Machine-learning estimates, not calculations

* Fd-3m LaNi2(100) on C2221 Y3TaO7(010): surrogate r2SCAN+rVV10 (remark: this method failed a lab check: work of separation) work of separation 2.2 J/m2
* tetragonal HfSiS (001) on monoclinic InTaO4 (010): surrogate r2SCAN+rVV10 (remark: this method failed a lab check: work of separation) work of separation 1.3 J/m2
* cubic Laves phase YPt2 (100) on α-Ta (100): surrogate r2SCAN+rVV10 work of separation 4.4 J/m2
* antiperovskite Ti3AlC (100) on hexagonal YGa2 (11-20): surrogate r2SCAN+rVV10 work of separation 2.9 J/m2
* orthorhombic V3B4 (001) on fcc Pd (100): surrogate r2SCAN+rVV10 work of separation 4.6 J/m2
* cubic SiC2N4 (110) on cubic ZnS (110): surrogate r2SCAN+rVV10 work of separation 0.3 J/m2
* P6/mmm ThNi2(0001) on Fm-3m Rb2S(111): surrogate r2SCAN+rVV10 (remark: this method failed a lab check: work of separation) work of separation 0.6 J/m2
* tetragonal NbP (103) on rhombohedral NiS (02-21): surrogate r2SCAN+rVV10 work of separation 1.7 J/m2
* rhombohedral CuGaO2 (01-12) on scheelite CaWO4 (001): surrogate r2SCAN+rVV10 work of separation 0.7 J/m2
* monoclinic Ag2SiS3 (001) on tetragonal InGaSb2 (001) [zincblende (100)]: surrogate r2SCAN+rVV10 work of separation 1.1 J/m2
* interface between CuPd (110) and zinc blende-structured BN (110): surrogate r2SCAN+rVV10 (remark: this method failed its lab check) work of separation 1.6 J/m2
* AuCu3-type TmIn3 (110) on hexagonal BeO (11-20): surrogate r2SCAN+rVV10 (remark: this method failed a lab check: work of separation) work of separation 0.8 J/m2
* NaCl-type ThGe (100) on half-Heusler TmNiSb (110): surrogate r2SCAN+rVV10 (remark: this method failed a lab check: work of separation) work of separation 1.9 J/m2
* hexagonal Nb3S4 (10-10) on CsCl-type LiTl (100): surrogate r2SCAN+rVV10 work of separation 1.4 J/m2
* tetragonal Bi2OS2 (001) on rhombohedral RbLuSe2 (11-20): surrogate r2SCAN+rVV10 work of separation 0.5 J/m2
* interface between Cr (110) and KTaO3 (110): surrogate r2SCAN+rVV10 (remark: this method failed a lab check: a work of adhesion's change between two substrates) work of separation 1.9 J/m2
* tetragonal Mo3B2 (201) on body-centered tetragonal In (101): surrogate r2SCAN+rVV10 work of separation 2.4 J/m2
* tetragonal Hf3Ge2 (100) on C49 ZrSi2 (010): surrogate r2SCAN+rVV10 work of separation 3.8 J/m2
* Pm-3m TiIr3(111) on Pnnm FeP2(001): surrogate r2SCAN+rVV10 (remark: this method failed a lab check: work of separation) work of separation 4.4 J/m2
* half-Heusler ThNiSn (110) on orthorhombic BaH2 (011): surrogate r2SCAN+rVV10 work of separation 1.7 J/m2
* R-3m Ti5Al2C3(0001) on I41/amd ThSiO4(110): surrogate r2SCAN+rVV10 (remark: this method failed a lab check: work of separation) work of separation 2.3 J/m2
* interface between Be (0001) and LiAlO2 (100): surrogate r2SCAN+rVV10 (remark: this method failed a lab check: a work of adhesion's change between two substrates) work of separation 0.4 J/m2
* A15 Nb3Te (110) on HfO2 (010) (Pbca): surrogate r2SCAN+rVV10 (remark: this method failed a lab check: work of separation) work of separation 2.5 J/m2
* R-3m Pt2Te3(0001) on P63/mmc BN(0001): surrogate r2SCAN+rVV10 (remark: this method failed a lab check: work of separation) work of separation 0.3 J/m2